Machine-learning estimates, not calculations

4H-SiC (P63mc, No. 186), interstitial titanium diffusion, neutral by estimated r2SCAN => migration barrier 2.64 eV
corundum Al2O3 (R-3c, No. 167), vacancy-mediated phosphorus diffusion on the aluminum sublattice, -1 charge state by surrogate r2SCAN => migration barrier 2.67 eV
rutile GeO2 (P42/mnm, No. 136), interstitial platinum diffusion, +2 charge state by surrogate r2SCAN => migration barrier 1.19 eV
polar orthorhombic HfO2 (Pca21, No. 29), interstitial boron diffusion, +1 charge state by surrogate r2SCAN => migration barrier 1.04 eV
ZrO2 (P21/c), Te migration by the vacancy mechanism, monoclinic, on O's site, paired with a vacancy of O, charge 0 by estimated r2SCAN => migration barrier 2.97 eV